Predictions of a model fitted to DFT for known or invented materials.

With ML-DFT (r2SCAN), we obtain for LaRhAl (P2_1) a hyperbolic spectral bandwidth Δ(ħω) of 0.000 eV.
Calculations on Ti2NiAs2 (P6_3/mmc) with ML-DFT (PBEsol) yield a calculated density of 6.74 g/cm^3.
Calculations on LiSrYSe3 (P-3m1) with ML-r2SCAN+rVV10 yield a calculated density of 4.54 g/cm^3.
Calculations on GdCu2 (P6/mmm) with ML-DFT (r2SCAN) yield an absolute spin polarisation at the Fermi level of 0.3 %.